Task: estimate the ML-r2SCAN result for Nd6SbO12 (space group P-1).
Answer: E_coh (SOC) 6.45 eV per atom

Task: estimate the ML-r2SCAN result for ScAg2Au (space group Pmmn).
Answer: V/N 18.0 Å³ per atom

Q: What does ML-r2SCAN give for Pt2Cu3 (space group C2/m)?
A: The mean-field critical temperature is 88 K.

Task: estimate the ML-r2SCAN result for Mo2AsN (space group Imm2).
Answer: elastic constant C44 123.4 GPa

Q: What does ML-r2SCAN give for Pt2GeSb (space group Pmmn)?
A: The magnetic moment per atom is 0.000 μB per atom.

Task: estimate the ML-r2SCAN result for Na5Y4Si4O16F (space group I-4) (at 300 K).
Answer: median phonon group velocity (heat-carrying modes) 3.20 km/s

Task: estimate the ML-r2SCAN result for CaYCoSi2 (space group P-3m1).
Answer: bandwidth of the spin-wave dispersion 181 meV

Q: What does ML-r2SCAN give for MnPdSn (space group Pnma)?
A: The interband ε2 at 5 eV is 7.31.